{"compound": "HfZrN₂IBr", "space_group": "Pm, no. 6", "method": "ML-HSEsol", "estimated bandgap energy [eV]": 2.43}
{"compound": "Na–AlGaSb₂(110) interface", "method": "ML-DFT (r2SCAN)", "energy per unit interface area [J/m²]": -1.00}
{"compound": "Al(110)/ML ZrSe₃", "method": "ML-r²SCAN+rVV10 with HSE06 band edges", "remark": "this method failed a lab check", "n-SBH [eV]": 0.27}
{"compound": "Pt(111) on TiO2(001) (anatase structure)", "method": "ML-r²SCAN+rVV10", "remark": "this method failed a lab check", "W_sep [J/m²]": 1.19}
{"compound": "Ru2P on AlP(001)", "method": "ML-r²SCAN with HSE06 band edges", "remark": "this method failed a lab check", "n-SBH [eV]": 0.66}
{"compound": "SiVF5", "space_group": "C2/c", "method": "ML-r²SCAN+U", "remark": "without LO-TO splitting", "highest phonon wavenumber at q = 0 (without LO–TO splitting) [cm⁻¹]": 807}
{"compound": "TlBaZr₂O₆ (thallium barium zirconium oxide)", "space_group": "Fm-3m, no. 225", "method": "ML-DFT (r2SCAN)", "heat of formation [eV atom⁻¹]": -2.97}
{"compound": "Cs₄Ag₂As₃P₂", "space_group": "P-1, no. 2", "method": "ML-hybrid DFT (HSE06)", "electronic contribution to the dielectric constant": 6.01}
{"compound": "Cd₈In₃H₁₂PbAu₂N₅", "space_group": "P-1, no. 2", "method": "ML-r²SCAN+rVV10", "bulk modulus [GPa]": 35.9}
{"compound": "CuAu(101) on LiYF4(101) (scheelite structure)", "method": "ML-r²SCAN+rVV10 with HSE06 band edges", "n-SBH [eV]": 4.54}
{"compound": "glassy As₂₆Te₆₀Se₁₄", "method": "ML-r²SCAN+rVV10", "remark": "a learned potential made the glass", "modulus of elasticity [GPa]": 18.2}
{"compound": "TiN(100)/ML ZrS₂", "method": "ML-r²SCAN+rVV10 with HSE06 band edges", "remark": "this method failed a lab check", "n-SBH [eV]": 0.28}